rhombohedral RbReF6 (R-3m)
functional: ML-r²SCAN
remark: without LO-TO splitting
highest optical phonon frequency at Γ: 680 cm⁻¹

cubic Ca2ScVO6 (Fm-3m)
functional: ML-r²SCAN
remark: without LO-TO splitting
highest optical phonon frequency at Γ: 835 cm⁻¹